Task: estimate the ML-HSE06 + SOC result for the MgSe/Zn0.1875Cd0.8125Se0.125Te0.875 heterojunction, pseudomorphic on ZnTe(110) (remark: this method failed a lab check).
Answer: conduction band lineup (second layer measured from the first layer) -0.28 eV

Q: What does ML-HSE06 + SOC give for the In0.625Ga0.375As0.6875P0.3125/Al0.75Ga0.25As0.6875P0.3125 heterojunction, pseudomorphic on GaAs(001) (remark: this method failed a lab check)?
A: The conduction band lineup (second layer measured from the first layer) is 0.42 eV.

Task: estimate the ML-HSE06 + SOC result for the Hg0.1875Zn0.8125S0.125Te0.875/In0.8125Ga0.1875P0.75Sb0.25 heterojunction, pseudomorphic on InP(001) (remark: this method failed a lab check).
Answer: conduction band lineup (second layer measured from the first layer) -0.59 eV

Task: estimate the ML-HSE06 + SOC result for the Al0.5625Ga0.4375As/Si heterojunction, pseudomorphic on Si(110) (remark: this method failed a lab check).
Answer: conduction band lineup (second layer measured from the first layer) -0.14 eV

Q: What does ML-HSE06 + SOC give for the AlAs0.125Sb0.875/In0.3125Ga0.6875As0.1875Sb0.8125 heterojunction, pseudomorphic on GaSb(001) (remark: this method failed a lab check)?
A: The conduction band lineup (second layer measured from the first layer) is -0.73 eV.

Q: What does ML-HSE06 + SOC give for Hg0.25Mg0.75S0.5625Te0.4375/In0.9375Al0.0625P on GaSb(001) (remark: this method failed a lab check)?
A: The conduction band lineup (second layer measured from the first layer) is -0.30 eV.

Task: estimate the ML-HSE06 + SOC result for the Si0.09375Ge0.90625/Hg0.3125Zn0.6875Se0.1875Te0.8125 heterojunction, pseudomorphic on ZnSe(001) (remark: this method failed a lab check).
Answer: conduction band lineup (second layer measured from the first layer) 0.09 eV

Q: What does ML-HSE06 + SOC give for the InAs0.4375P0.5625/Al0.1875Ga0.8125As0.5625Sb0.4375 heterojunction, pseudomorphic on InP(001) (remark: this method failed a lab check)?
A: The conduction band lineup (second layer measured from the first layer) is 0.48 eV.

Task: estimate the ML-HSE06 + SOC result for the In0.875Al0.125As/GaAs0.5625Sb0.4375 heterojunction, pseudomorphic on In0.625Al0.375As(001) (remark: this method failed a lab check).
Answer: conduction band lineup (second layer measured from the first layer) 0.36 eV

Task: estimate the ML-HSE06 + SOC result for the Al0.3125Ga0.6875N/In0.0625Al0.6875Ga0.25N heterojunction, pseudomorphic on GaN(0001) (remark: this method failed a lab check).
Answer: conduction band lineup (second layer measured from the first layer) 0.25 eV

Task: estimate the ML-HSE06 + SOC result for the In0.1875Ga0.8125As0.9375Sb0.0625/Al0.125Ga0.875As heterojunction, pseudomorphic on GaAs0.25P0.75(001) (remark: this method failed a lab check).
Answer: conduction band lineup (second layer measured from the first layer) 0.29 eV

Task: estimate the ML-HSE06 + SOC result for the ZnSe0.375Te0.625/In0.75Al0.25As0.375P0.625 heterojunction, pseudomorphic on GaAs(110) (remark: this method failed a lab check).
Answer: conduction band lineup (second layer measured from the first layer) -0.39 eV